# Values estimated by a neural network for possibly hypothetical materials (not first-principles results)

[ML-r²SCAN+rVV10 with HSE06 band edges] Ti (0001) on a Bi2O3 (−101) substrate: electron Schottky barrier = 1.18 eV